Learned estimates of DFT results for real and hypothetical materials (not calculations).

| compound | space group | case | functional | remark | result |
|---|---|---|---|---|---|
| CuMoO3 | P2_1/m | - | ML-hybrid DFT (HSE06) | - | estimated band gap 0.78 eV |
| P63/mmc Nb4AlC3(0001) on I-42d SiO2(101) | - | - | ML-r²SCAN+rVV10 with HSE06 band edges | this method failed a lab check | electron barrier 2.69 eV |
| CuMg4O5 | P1 | - | ML-r²SCAN+U | - | formation energy -2.56 eV per atom |
| RuSb2(010) (Pnnm) on SrF2(110) (Fm-3m) | - | - | ML-r²SCAN+rVV10 with HSE06 band edges | - | valence offset (film less substrate) 4.16 eV |
| BeCd2As6 | Aea2 | - | ML-r²SCAN+rVV10 | - | hole mass 0.48 m_e |
| Ag2BeGeSe4 | I-4 | Li_Be center | ML-r²SCAN with HSE06 band edges | further charges may be stable | transition level above valence band (0/-1) 0.07 eV |
| LaAlxLu1−xO3 (x = 0.5)/Ba0.5Sr0.5Zr0.75Sn0.25O3, (001) orientation, at the in-plane lattice constant of KNbO3 | - | - | an ML model of a dielectric-dependent hybrid + SOC | this method failed a lab check | electron barrier from the first layer into the second -1.23 eV |
| Na4Be3ZnSe6 | P-4m2 | - | ML-r²SCAN+rVV10 | - | hole mass 0.84 m_e |
| MgHg2Se3 | Imm2 | interstitial H | ML-r²SCAN+rVV10 with HSE06 band edges | further charges may be stable | transition level above valence band (+1/0) 0.96 eV |
| amorphous Zn35In23Al22W20 oxide | - | - | ML-DFT (r2SCAN) | a learned potential made the glass | static dielectric constant 13.1 |
| BeTiO3 | R-3c | - | ML-hybrid DFT (HSE06) | - | estimated band gap 4.02 eV |
| TaIr on ZnO(0001) | - | - | ML-r²SCAN with HSE06 band edges | this method failed a lab check | electron barrier -0.61 eV |
| CdSe(110) (F-43m) on CdTe(110) (F-43m) | - | - | ML-r²SCAN+rVV10 with HSE06 band edges | - | valence offset (film less substrate) -0.51 eV |
| V3Pd on GaP(001) | - | - | ML-r²SCAN with HSE06 band edges | this method failed a lab check | electron barrier 1.16 eV |
| YSbF4 | C2/c | - | ML-DFT (r2SCAN) | without LO-TO splitting | highest zone-center phonon frequency 454 cm⁻¹ |
| CsScMo2O8 | P-3m1 | Zr_Sc center | ML-r²SCAN with HSE06 band edges | further charges may be stable | transition level above valence band (+1/0) 4.11 eV |
| Y5AsTe4 | R-3m | (10-17) surface | ML-RPBE | - | adsorption energy of N by RPBE -0.44 eV |
| W3PS5 | Cmc2_1 | - | ML-r²SCAN+rVV10 | - | formation energy -0.76 eV per atom |
| Ba3SrCu8Si4Te16(10-1) | C2 | - | ML-r²SCAN+rVV10 | - | surface energy 0.43 J/m² |
| Sc4AuC2 | Cmcm | - | ML-DFT (r2SCAN) | - | estimated band gap 0.00 eV |
| BaAl2O4 | Fd-3m | calculated at 300 K | ML-DFT (r2SCAN) | - | isotopically pure lattice thermal conductivity 2.77 W/(m K) |
| Mn2Si2O7 | Cmcm | - | ML-r²SCAN, quasi-harmonic to first order | - | mean linear thermal expansion at 300 K by r2SCAN 4.3 10⁻⁶/K |
| MgNi3CoO6 | C2 | - | ML-r²SCAN+U | - | mean electron effective mass 3.3 electron masses |
| YOSe(001) | I4/mmm | from the bulk band edges | ML-DFT (r2SCAN) | - | ionization potential 6.04 eV |
| ZnxCd1−xSe (x = 0.875)/GaAs1−xPx (x = 0.375), (001) orientation, at the in-plane lattice constant of Zn0.875Cd0.125Se | - | - | ML-HSE06 + SOC | this method failed a lab check | hole barrier from the first layer into the second -0.79 eV |
| a-SiO2/a-HfO2 heterostructure with a ternary oxide interlayer of 75 cation% Mg and 25 cation% Al | - | - | ML-DFT (r2SCAN) | a learned potential made the glass; this method failed a lab check; the HfO2 is largely crystalline | threshold shift -0.254 V |
| Fe3W13(111) | Amm2 | - | ML-RPBE | - | adsorption energy of H by RPBE -0.72 eV |
| NaCl(100) (Fm-3m)/Bi4Si3O12(100) (I-43d) junction | - | - | ML-r²SCAN+rVV10 | this method failed a lab check | work of separation 0.39 J/m² |
| SrCaMg2Ge2 | C2 | calculated at 300 K | ML-DFT (r2SCAN) | - | isotopically pure lattice thermal conductivity 2.13 W/(m K) |
| BaFeF | P21/m | - | ML-r²SCAN+rVV10 | - | plasma frequency 1.66 eV |
| Y4SeS3(10-12) | P6_3/mmc | - | an ML model of the study of adsorption in HSE06 (starting from r²SCAN's structures) | - | adsorption energy of F by HSE06 -3.16 eV |
| Ni2Ge on 4H-SiC(000-1) | - | - | ML-DFT (r2SCAN) | - | interface energy 1.42 J/m² |